Surrogate-model predictions

PtSn(10$\bar{1}$0)/Sr$_2$NI(0001) | ML-predicted r²SCAN+rVV10 (remark: this method failed a lab check: work of separation) | work of separation 0.3 J/m²
RuAl(100)/LaRh(010) | ML-predicted r²SCAN+rVV10 | work of separation 3.2 J/m²
V$_3$Sb(111)/Bi$_2$Ru$_2$O$_7$(111) | ML-predicted r²SCAN+rVV10 | work of separation 4.3 J/m²
Nb$_2$Se$_3$(10$\bar{1}$)/SrF$_2$(111) | ML-predicted r²SCAN+rVV10 (remark: this method failed a lab check: work of separation) | work of separation 0.5 J/m²
HoRh(100)/NaMgAs(101) | ML-predicted r²SCAN+rVV10 (remark: this method failed a lab check: work of separation) | work of separation 1.7 J/m²
Sr(111)/MgF$_2$(100) | ML-predicted r²SCAN+rVV10 (remark: this method failed a lab check: a work of adhesion's change between two substrates) | work of separation 0.4 J/m²
Cu$_3$Sn(001)/PdGe(111) | ML-predicted r²SCAN+rVV10 | work of separation 2.1 J/m²
TaNi$_2$(112)/TiTe$_2$(0001) | ML-predicted r²SCAN+rVV10 | work of separation 1.7 J/m²
Au(001)/LiGaO$_2$(100) | ML-predicted r²SCAN+rVV10 (remark: this method failed a lab check: a work of adhesion's change between two substrates) | work of separation 1.4 J/m²
Ca$_3$WO$_6$(001)/Sr$_2$B$_2$O$_5$(100) | ML-predicted r²SCAN+rVV10 | work of separation 1 J/m²
Ir(110)/ilmenite-type CaSnO$_3$(0001) | ML-predicted r²SCAN+rVV10 (remark: this method failed a lab check: work of separation) | work of separation 1.2 J/m²
Pd(111)/LiTa$_3$O$_8$(110) | ML-predicted r²SCAN+rVV10 (remark: this method failed a lab check: work of separation) | work of separation 0.7 J/m²
P-3m1 SrMg2Sb2(0001) on F-43m InP(111)B | ML-predicted r²SCAN+rVV10 | work of separation 1.2 J/m²
Nb(110) on TiSi2(001) (C54 structure) | ML-predicted r²SCAN+rVV10 (remark: this method has passed no lab check, and failed one on pairs that react) | work of separation 4.3 J/m²
P63/mmc Dy(0001) on 4H SiC(10-10) | ML-predicted r²SCAN+rVV10 (remark: this method failed a lab check: work of separation) | work of separation 3.8 J/m²
P-421c Pd4S(100) on Pnnm FeP2(001) | ML-predicted r²SCAN+rVV10 (remark: this method failed a lab check: work of separation) | work of separation 3.8 J/m²
P-3m1 MgCl2(0001) on I-42d AgAlTe2(103) | ML-predicted r²SCAN+rVV10 | work of separation 0.1 J/m²
VTc(110)/LaOS(201) | ML-predicted r²SCAN+rVV10 (remark: this method failed a lab check: work of separation) | work of separation 2.4 J/m²
Ca$_2$Ta$_2$O$_7$(100)/Ba$_2$ZrS$_4$(001) | ML-predicted r²SCAN+rVV10 | work of separation 0.9 J/m²
TiTc(100)/TbHg(111) | ML-predicted r²SCAN+rVV10 | work of separation 3.4 J/m²
MgAu(110)/NiSb$_2$(010) | ML-predicted r²SCAN+rVV10 | work of separation 1.3 J/m²
NbIr(100)/TaSi$_2$(10$\bar{1}$0) | ML-predicted r²SCAN+rVV10 | work of separation 4.6 J/m²
WP$_2$(021)/TaC(100) | ML-predicted r²SCAN+rVV10 | work of separation 1.5 J/m²
Al$_4$C$_3$(0001)/ZnTe(111)B | ML-predicted r²SCAN+rVV10 | work of separation 0.2 J/m²